Q: What does ML-r²SCAN+U+rVV10 give for WFr2I2Br4 (#139)?
A: The hole mass (in the ab plane) is 2.47 m_e.

Q: What does ML-r²SCAN+rVV10 give for CoAl2Se4 (I-42m)?
A: The hole mass (in the ab plane) is 2.03 m_e.

Q: What does ML-r²SCAN+rVV10 give for Zn4MgSeS4 (#127)?
A: The hole mass (in the ab plane) is 0.74 m_e.

Q: What does ML-r²SCAN+rVV10 give for Ca8Sb5Cl (#82)?
A: The hole mass (in the ab plane) is 0.45 m_e.

Task: estimate the ML-r²SCAN+rVV10 result for AuAgCs2Br6 (#139).
Answer: hole mass (in the ab plane) 0.240 m_e

Q: What does ML-r²SCAN+U give for SnSc2MnO6 (#146)?
A: The hole mass (in the ab plane) is 9.6 m_e.

Q: What does ML-DFT-r2SCAN give for Au2CaF8 (#97)?
A: The hole mass (in the ab plane) is 4.4 m_e.

Task: estimate the ML-DFT-r2SCAN result for Rb3Si3H12I6N7 (#141).
Answer: hole mass (in the ab plane) 3.2 m_e

Q: What does ML-r²SCAN+rVV10 give for TlAsBr2 (#156)?
A: The hole mass (in the ab plane) is 0.91 m_e.

Q: What does ML-DFT-r2SCAN give for Zr3Sb2P6O24 (#146)?
A: The hole mass (in the ab plane) is 12.5 m_e.

Q: What does ML-DFT-r2SCAN give for ZnRa2F6 (#139)?
A: The hole mass (in the ab plane) is 2.66 m_e.

Task: estimate the ML-DFT-r2SCAN result for CrTaO4 (#109).
Answer: hole mass (in the ab plane) 4.4 m_e

Q: What does ML-r²SCAN+U give for SiFe2MoO6 (#146)?
A: The hole mass (in the ab plane) is 6.2 m_e.

Task: estimate the ML-DFT-r2SCAN result for NaBrO3 (R3m).
Answer: hole mass (in the ab plane) 3.02 m_e

Task: estimate the ML-r²SCAN+U result for Cr2ZnSiO6 (#146).
Answer: hole mass (in the ab plane) 5.2 m_e

Q: What does ML-r²SCAN+rVV10 give for BiCa3As (#167)?
A: The hole mass (in the ab plane) is 0.67 m_e.

Q: What does ML-DFT-r2SCAN give for MgBe3O4 (P63mc)?
A: The hole mass (in the ab plane) is 2.78 m_e.

Q: What does ML-r²SCAN+U give for MnBaO2 (#122)?
A: The hole mass (in the ab plane) is 7.1 m_e.

Task: estimate the ML-DFT-r2SCAN result for Au2BaF8 (#97).
Answer: hole mass (in the ab plane) 7.2 m_e

Task: estimate the ML-DFT-r2SCAN result for Sr2MgWO6 (strontium magnesium tungstate) (#87).
Answer: hole mass (in the ab plane) 2.55 m_e

Q: What does ML-DFT-r2SCAN give for Na3PO3S (#161)?
A: The hole mass (in the ab plane) is 17.0 m_e.

Task: estimate the ML-DFT-r2SCAN result for NH4ReO4 (#88).
Answer: hole mass (in the ab plane) 12.4 m_e

Task: estimate the ML-DFT-r2SCAN result for Ag2Sr2NSb (#187).
Answer: hole mass (in the ab plane) 0.177 m_e

Q: What does ML-r²SCAN+rVV10 give for Al2ZnSe2S2 (#166)?
A: The hole mass (in the ab plane) is 1.20 m_e.